Estimates from a network trained on simulations for materials that may not exist.

ML-DFT (r2SCAN) gives a (11-20) slab of Ti4ZnGeC2 in #160 a work function of 3.46 eV.
ML-DFT (r2SCAN) predicts that Ca32Mg9Ga3Pt2Rh6 in #121 has an estimated band gap of 0.00 eV.
ML-DFT (r2SCAN) predicts that a solid solution of cadmium in gold at a temperature of 550 K has a GB segregation free energy of -0.23 eV.
an ML model of a dielectric-dependent hybrid+SOC gives the BiLuO3/PbHf0.5Ti0.5O3 heterojunction grown on BiScO3(001) (remark: this method failed a lab check) a conduction band offset ΔEc (positive if lower in BiLuO3) of -0.56 eV.
an ML model of the study of a defect (r2SCAN, against HSE06's band edges) gives interstitial H in SiC in F-43m (remark: further charges may be stable) a defect formation energy at mid-gap under the most favorable growth conditions of 2.38 eV.
ML-DFT (r2SCAN) gives amorphous Ge36Te50Se14 (remark: a learned potential made the glass) a static dielectric constant of 22.7.
ML-hybrid DFT (HSE06) predicts that Ba18Na2Y4As6O7 in P21/c has an estimated band gap of 0.00 eV.
ML-hybrid DFT (HSE06) predicts that HfZr2Au6 in #12 has an estimated band gap of 0.00 eV.